Within ML-r2SCAN, ferric selenide (001) in #12 is found to have a work function of 5.35 eV.